Estimates for ideal, clean interfaces

ML-predicted r2SCAN+rVV10 gives antifluorite Li2O (111)/orthorhombic PdF4 (100) a work of interfacial separation of 1.98 J/m^2.
ML-predicted r2SCAN+rVV10 predicts that fcc Pb (100)/cubic Pd16S7 (110) has a work of interfacial separation of 2.09 J/m^2.
ML-predicted r2SCAN+rVV10 predicts that Tl (0001) bonded to K-ended KMgF3 (001) (cubic perovskite type) (remark: this method failed a lab check: a work of adhesion's change between two substrates) has a work of separation (WoS) of 0.25 J/m^2.
ML-predicted r2SCAN+rVV10 predicts that cubic Pd3Sn (111)/trigonal GeO2 (10-10) (remark: this method failed a lab check: work of separation) has a work of interfacial separation of 1.99 J/m^2.
ML-predicted r2SCAN+rVV10 predicts that tetragonal TiAl (101)/rhombohedral Fe2O3 (10-11) (remark: this method failed a lab check: work of separation) has a work of interfacial separation of 3.45 J/m^2.
ML-predicted r2SCAN+rVV10 gives Tl (0001) bonded to SiC (10−10) (4H structure) (remark: this method failed its lab check) a work of separation (WoS) of 1.56 J/m^2.
ML-predicted r2SCAN+rVV10 gives hexagonal LaZn5 (11-21)/wolframite InNbO4 (010) (remark: this method failed a lab check: work of separation) a work of interfacial separation of 1.77 J/m^2.
ML-predicted r2SCAN+rVV10 predicts that A15 Nb3Te (110)/cubic YIr2 (110) has a work of interfacial separation of 5.26 J/m^2.
ML-predicted r2SCAN+rVV10 gives tetragonal Zr5Te4 (110)/rhombohedral Sb (0001) a work of interfacial separation of 0.55 J/m^2.
ML-predicted r2SCAN+rVV10 predicts that cubic Ba3SnO (111)/hexagonal Ti (0001) has a work of interfacial separation of 2.34 J/m^2.
ML-predicted r2SCAN+rVV10 predicts that bcc Ta (110)/α-BiTaO4 (010) (remark: this method failed a lab check: work of separation) has a work of interfacial separation of 1.79 J/m^2.
ML-predicted r2SCAN+rVV10 gives α-Ga (001)/cubic Cu3Au (111) a work of interfacial separation of 2.32 J/m^2.